Machine-learning estimates, not calculations

ML-estimated r²SCAN+rVV10 predicts that AlInAs2(112) (P-4m2) [zincblende (110)]/MoSe2(0001) (P63/mmc) has a W_sep of 0.26 J/m2.

ML-estimated r²SCAN+rVV10 gives YSi(001) (Cmcm)/ThO2(111) (Fm-3m) (remark: this method failed a lab check: work of separation) a W_sep of 0.97 J/m2.

ML-estimated r²SCAN+rVV10 predicts that PdGa(111) (P213)/Fe(111) (Im-3m) has a W_sep of 3.97 J/m2.

ML-estimated r²SCAN+rVV10 predicts that NbN(100) (Fm-3m)/Ni3Ge(100) (Pm-3m) has a W_sep of 3.48 J/m2.

ML-estimated r²SCAN+rVV10 gives HfSi(210) (FeB structure) covered by RuAl(110) (remark: this method has passed no lab check, and failed one on pairs that react) a W_sep of 3.85 J/m2.

ML-estimated r²SCAN+rVV10 gives ThIr5(10-10) (P6/mmm)/SrPd2(100) (Fd-3m) a W_sep of 2.93 J/m2.

ML-estimated r²SCAN+rVV10 gives VH2(111) (Fm-3m)/Ru7B3(0001) (P63mc) a W_sep of 3.75 J/m2.

ML-estimated r²SCAN+rVV10 predicts that TaB(111) (CrB structure) covered by Pd(001) (remark: this method has passed no lab check, and failed one on pairs that react) has a W_sep of 4.89 J/m2.

ML-estimated r²SCAN+rVV10 gives Fm-3m Ir2P(110) on Fm-3m HoS(100) a W_sep of 2.48 J/m2.

ML-estimated r²SCAN+rVV10 predicts that B2O3(01−11) (trigonal boria structure) covered by Cu(001) (remark: this method failed a lab check: a work of adhesion's change between two substrates) has a W_sep of 0.36 J/m2.

ML-estimated r²SCAN+rVV10 predicts that Fm-3m TiN(100) on P4/mmm NbIr(101) has a W_sep of 2.94 J/m2.

ML-estimated r²SCAN+rVV10 gives Pm-3m Ni3Ge(111) on P63/mmc MoSe2(0001) (remark: this method failed a lab check: work of separation) a W_sep of 1 J/m2.

ML-estimated r²SCAN+rVV10 gives P63/mmc Ti(0001) on I-42d CuGaSe2(101) (remark: this method failed a lab check: work of separation) a W_sep of 2.66 J/m2.

ML-estimated r²SCAN+rVV10 predicts that TaB(101) (CrB structure) covered by TiN(001) (remark: this method has passed no lab check, and failed one on pairs that react) has a W_sep of 2.11 J/m2.

ML-estimated r²SCAN+rVV10 gives ZrRh3(111) (Pm-3m)/Rh(111) (Fm-3m) a W_sep of 5.25 J/m2.

ML-estimated r²SCAN+rVV10 predicts that I4/m Ti5Te4(100) on P6/mmm MgB2(0001) has a W_sep of 1.97 J/m2.